Rough figures, taken from calculations and perturbed at random

{"compound": "HfZrO4", "space_group": "Pc", "system": "N substituting for O next to substitutional C on the O site, an ordered alloy", "method": "approximate HSE06", "remark": "C_O–N_O(+5) may not be converged; a level of C_O–N_O may be missing", "charge transition level (+5/+3) below the conduction band minimum [eV]": 3.1}